Surrogate-model predictions

orthorhombic HfGeTe4(010) covered by orthorhombic LaRh(001)
functional: surrogate r2SCAN+rVV10
remark: this method failed a lab check: work of separation
ideal work of separation (W_sep): 1.57 J m⁻²

CuAu-I-type MnPt(101) covered by hexagonal TaSi2(10-10)
functional: surrogate r2SCAN+rVV10
ideal work of separation (W_sep): 3.23 J m⁻²

hexagonal LaZn5(0001) covered by cubic CoAl(100)
functional: surrogate r2SCAN+rVV10
ideal work of separation (W_sep): 4.65 J m⁻²

orthorhombic V6Si5(110) covered by B2 ThTe(110)
functional: surrogate r2SCAN+rVV10
ideal work of separation (W_sep): 2.18 J m⁻²

I4/mmm Hf3Te2(001) on Fm-3m CaS(100)
functional: surrogate r2SCAN+rVV10
remark: this method failed a lab check: work of separation
ideal work of separation (W_sep): 0.33 J m⁻²

orthorhombic inverse perovskite Sr3SiO(010) covered by rhombohedral BaGeF6(01-12)
functional: surrogate r2SCAN+rVV10
ideal work of separation (W_sep): 1.43 J m⁻²

LaB6(111) covered by Ag(001)
functional: surrogate r2SCAN+rVV10
remark: this method has passed no lab check, and failed one on pairs that react
separation work: 1.37 J m⁻²

orthorhombic RuGa2(001) covered by orthorhombic RuB2(001)
functional: surrogate r2SCAN+rVV10
remark: this method failed a lab check: work of separation
ideal work of separation (W_sep): 3.52 J m⁻²

high-temperature BaSiO3(001) covered by CuAu-I-type MnPt(101)
functional: surrogate r2SCAN+rVV10
remark: this method failed a lab check: work of separation
ideal work of separation (W_sep): 0.94 J m⁻²

B3 AlSb(110) covered by orthorhombic AlTaO4(010)
functional: surrogate r2SCAN+rVV10
ideal work of separation (W_sep): 0.47 J m⁻²

face-centered cubic Pt(100) covered by body-centered cubic Ta(100)
functional: surrogate r2SCAN+rVV10
ideal work of separation (W_sep): 5.78 J m⁻²

I-42m Cu2ZnSiTe4(001) on C2/m GaTe(20-1)
functional: surrogate r2SCAN+rVV10
ideal work of separation (W_sep): 0.23 J m⁻²

delafossite PtCoO2(01-12) covered by monoclinic NbAs2(20-1)
functional: surrogate r2SCAN+rVV10
ideal work of separation (W_sep): 1.87 J m⁻²

tetragonal NbAs(001) covered by pyrite-type PdAs2(100)
functional: surrogate r2SCAN+rVV10
ideal work of separation (W_sep): 3.26 J m⁻²

B3 AlSb(110) covered by cubic BaZrO3(110)
functional: surrogate r2SCAN+rVV10
ideal work of separation (W_sep): 1.63 J m⁻²

YF3(001) covered by Ba(110)
functional: surrogate r2SCAN+rVV10
remark: this method failed a lab check: a work of adhesion's change between two substrates
separation work: 0.84 J m⁻²

tetragonal SmSF(001) covered by hexagonal Ti(10-11)
functional: surrogate r2SCAN+rVV10
remark: this method failed a lab check: work of separation
ideal work of separation (W_sep): 2.79 J m⁻²

orthorhombic Ag2GeS3(110) covered by α-V3S(110)
functional: surrogate r2SCAN+rVV10
remark: this method failed a lab check: work of separation
ideal work of separation (W_sep): 2.09 J m⁻²

rhombohedral Bi2Te2S(0001) covered by hexagonal Ta2GaC(0001)
functional: surrogate r2SCAN+rVV10
remark: this method failed a lab check: work of separation
ideal work of separation (W_sep): 2.24 J m⁻²

tetragonal ZrSiSe(001) covered by tetragonal Nb5Te4(110)
functional: surrogate r2SCAN+rVV10
ideal work of separation (W_sep): 0.43 J m⁻²

L12 ScRh3(111) covered by cubic ZrC(100)
functional: surrogate r2SCAN+rVV10
ideal work of separation (W_sep): 2.95 J m⁻²

I41md NbP(103) on P-3m1 SnS2(0001)
functional: surrogate r2SCAN+rVV10
remark: this method failed a lab check: work of separation
ideal work of separation (W_sep): 0.33 J m⁻²

face-centered cubic Al(110) covered by tetragonal Nb5Si3(110)
functional: surrogate r2SCAN+rVV10
ideal work of separation (W_sep): 3.4 J m⁻²

trigonal SrGeTeO6(11-22) covered by AlB2-type YbSi2(10-11)
functional: surrogate r2SCAN+rVV10
remark: this method failed a lab check: work of separation
ideal work of separation (W_sep): 1.99 J m⁻²

SiO2(100) (P4_12_12) covered by Cu3Au-type NbIr3(110)
functional: surrogate r2SCAN+rVV10
remark: this method failed a lab check: work of separation
ideal work of separation (W_sep): 2.65 J m⁻²

F-43m AlSb(111)B on P-3m1 MgI2(01-11)
functional: surrogate r2SCAN+rVV10
ideal work of separation (W_sep): 0.33 J m⁻²

cubic YMg(111) covered by hexagonal Zr(0001)
functional: surrogate r2SCAN+rVV10
ideal work of separation (W_sep): 2.51 J m⁻²

Pmn21 Cu3PSe4(010) on R-3m RbLaSe2(0001)
functional: surrogate r2SCAN+rVV10
ideal work of separation (W_sep): 0.28 J m⁻²

tetragonal Sr2TiO4(001) covered by cubic CeO2(110)
functional: surrogate r2SCAN+rVV10
ideal work of separation (W_sep): 0.84 J m⁻²

P21/c TaON(100) on P21/m TiS3(001)
functional: surrogate r2SCAN+rVV10
ideal work of separation (W_sep): 0.29 J m⁻²

hexagonal Al5C3N(0001) covered by hexagonal CuS(0001)
functional: surrogate r2SCAN+rVV10
remark: this method failed a lab check: work of separation
ideal work of separation (W_sep): 1.05 J m⁻²

I4/mcm W2B(211) on P63/mmc Mg(10-10)
functional: surrogate r2SCAN+rVV10
ideal work of separation (W_sep): 2.95 J m⁻²